Learned estimates of DFT results (not simulated directly).

Li2As2Se6 in C2/m / ML-DFT (r2SCAN) / effective mass of electrons 0.5 mₑ
O2 Sc1 Se1 Y1 in P21/m / ML-DFT (r2SCAN) / effective mass of electrons 1.1 mₑ